P-31m Ta2N(11-2-1) deposited on R-3m RbHoS2(10-14), lattice match 2 by ML-r2SCAN+rVV10 with HSE06 band edges (remark: this method failed a lab check; 4f levels left out) -> n-type barrier height 0.4 eV
Fm-3m NdS(100) deposited on I-42d AgGaS2(101) by ML-r2SCAN+rVV10 with HSE06 band edges (remark: this method failed a lab check; 4f levels left out) -> n-type barrier height 0.5 eV